ML-r2SCAN gives a ZrNi2Si2/CdZnTe2(001) stack a γ_int of 1.04 J/m².
ML-r2SCAN, with HSE06's ε∞ gives BiFeS3 [Cm] a low-frequency dielectric constant of 37.0.
ML-r2SCAN+rVV10 with HSE06 band edges predicts that Mo(110) on top of In2O3(110) (bixbyite structure) has an n-type Schottky barrier height of -0.58 eV.
ML-r2SCAN+rVV10 predicts that glassy GaTeSe (atomic ratio Ga:Te:Se = 25:21:54) (remark: a learned potential made the glass) has a Young modulus of 24.0 GPa.